Output of a DFT surrogate for known or invented materials.

rhombohedral C₃Ga₄(0001) surface (space group R3̄m), from the bulk band edges by ML-hybrid DFT (HSE06) -> E_vac − E_VBM 4.43 eV
trigonal Cd₃Ge₄Se₂₄SrTe₄ (space group P321) by ML-r²SCAN+rVV10 -> heat of formation -0.36 eV atom⁻¹
tetragonal Ag₂AuZn₅ (space group I4/mmm), zinc vacancy (V(Zn)) diffusion, path: the easiest by ML-r²SCAN on a learned potential's paths -> E_mig 0.38 eV
amorphous Ge14As5Te72Se9 by an ML model of a learned potential -> density 5.31 g/cm³
orthorhombic BaCa₂N₄W(001) surface (space group Pbca) by ML-DFT (r2SCAN) -> E_vac − E_VBM 2.84 eV
InAs (110) [F4̄3m] covered by AgCuS (100) [Cmcm] by ML-r²SCAN+rVV10 with HSE06 band edges -> valence band step from InAs to AgCuS 0.08 eV
single-layer BiOBr contacted by Al (111) by ML-r²SCAN+rVV10 -> work of separation without relaxation 0.29 J/m²
hexagonal Nb₂RhZn₃ (space group P6₃/mmc) by ML-DFT (r2SCAN) -> predicted VBM–CBM gap 0.00 eV
orthorhombic AuHg₂Te₈Y₆ (space group Immm) by ML-DFT (r2SCAN) -> intraband plasma frequency 2.14 eV
orthorhombic Cu₅Rb₃Se₅(100) surface (space group C222₁) by ML-r²SCAN+rVV10 -> surface energy γ 0.31 J/m²
interface of β-AlGaO₃ with β-Al₀.₂₅In₀.₂₅Ga₁.₅O₃, (001) orientation, at the in-plane lattice constant of β-Ga₂O₃ by an ML model of a dielectric-dependent hybrid with spin–orbit coupling (remark: this method failed a lab check) -> conduction band step from β-AlGaO₃ to β-Al₀.₂₅In₀.₂₅Ga₁.₅O₃ -0.89 eV
orthorhombic C₂Co₂Zr(010) surface (space group Cmcm) by ML-DFT (r2SCAN) -> work function φ 4.23 eV